Estimates, from a fitted model

For each compound: ML-estimated ΔH_f [eV/atom]; ML-estimated total thermal conductivity [W/(m K)]; ML-estimated Young's modulus [GPa]
NiPd2 (Fddd) | -0.04 90 160
CsAuBr₄ | -0.88 0.391 12
Mn₀.₉Cr₁.₁Se₃ | -0.75 2.35 76
GdIn2 | -0.58 12.9 77
LaMnS₃ | -1.74 1.24 80
CdH₂F₄ (Fddd) | -2.04 1.86 36
RbGaH₄ | -0.23 2.04 15
BaH₆SO₇ | -1.59 1.05 30